Approximate values from a learned model for possibly hypothetical materials (not simulated directly):

Calculations on monolayer GeS supported on CoSi2(111) with ML-r²SCAN+rVV10 yield an ideal work of separation (unrelaxed) of 1.18 J m-2.

With ML-r²SCAN+rVV10, we obtain for monolayer MoTe2 on VTe2 an ideal work of separation (unrelaxed) of 0.31 J m-2.

Calculations on monolayer MoSSe (S side down) on HfN(100) with ML-r²SCAN+rVV10 yield an ideal work of separation (unrelaxed) of 1.66 J m-2.

Calculations on monolayer PtSe2 supported on Sb(01-12) with ML-r²SCAN+rVV10 yield an ideal work of separation (unrelaxed) of 0.39 J m-2.

With ML-r²SCAN+rVV10, we obtain for monolayer WSSe (S side down) on Os(10-10) an ideal work of separation (unrelaxed) of 1.57 J m-2.

With ML-r²SCAN+rVV10, we obtain for monolayer ZrNCl supported on TiN(110) an ideal work of separation (unrelaxed) of 1.18 J m-2.

With ML-r²SCAN+rVV10, we obtain for monolayer Sb2Te3 supported on PtTe an ideal work of separation (unrelaxed) of 0.34 J m-2.

Calculations on monolayer BiOCl supported on Mg(0001) with ML-r²SCAN+rVV10 yield an ideal work of separation (unrelaxed) of 0.33 J m-2.

Calculations on monolayer MoSi2N4 supported on TiS2 with ML-r²SCAN+rVV10 yield an ideal work of separation (unrelaxed) of 0.29 J m-2.

With ML-r²SCAN+rVV10, we obtain for monolayer MoTe2 supported on NiSi2(111) an ideal work of separation (unrelaxed) of 0.44 J m-2.

With ML-r²SCAN+rVV10, we obtain for monolayer InSe on Ru(11-20) an ideal work of separation (unrelaxed) of 4.27 J m-2.

With ML-r²SCAN+rVV10, we obtain for monolayer SnS supported on Re(0001) an ideal work of separation (unrelaxed) of 2.66 J m-2.

Calculations on monolayer Bi2Te3 supported on ZrTe2 with ML-r²SCAN+rVV10 yield an ideal work of separation (unrelaxed) of 0.25 J m-2.

With ML-r²SCAN+rVV10, we obtain for monolayer SnSe supported on Pt(110) an ideal work of separation (unrelaxed) of 3.30 J m-2.

Calculations on monolayer arsenene supported on AgZr2 with ML-r²SCAN+rVV10 yield an ideal work of separation (unrelaxed) of 3.60 J m-2.

Calculations on monolayer BiOBr supported on NiSi2(111) with ML-r²SCAN+rVV10 yield an ideal work of separation (unrelaxed) of 0.27 J m-2.

With ML-r²SCAN+rVV10, we obtain for monolayer ZrS3 supported on Ca2N an ideal work of separation (unrelaxed) of 3.15 J m-2.

With ML-r²SCAN+rVV10, we obtain for monolayer WSe2 on TiC(100) an ideal work of separation (unrelaxed) of 0.43 J m-2.

Calculations on monolayer ZrSe2 on Sb(01-12) with ML-r²SCAN+rVV10 yield an ideal work of separation (unrelaxed) of 0.36 J m-2.

With ML-r²SCAN+rVV10, we obtain for monolayer MoSSe (S side down) supported on Mg(0001) an ideal work of separation (unrelaxed) of 0.70 J m-2.

Calculations on monolayer SnS on AuIn2(111) with ML-r²SCAN+rVV10 yield an ideal work of separation (unrelaxed) of 0.59 J m-2.

With ML-r²SCAN+rVV10, we obtain for monolayer GeS supported on As(01-12) an ideal work of separation (unrelaxed) of 0.40 J m-2.

Calculations on monolayer ZrS2 supported on Bi(01-12) with ML-r²SCAN+rVV10 yield an ideal work of separation (unrelaxed) of 0.38 J m-2.

Calculations on monolayer WS2 supported on Rh(111) with ML-r²SCAN+rVV10 yield an ideal work of separation (unrelaxed) of 1.45 J m-2.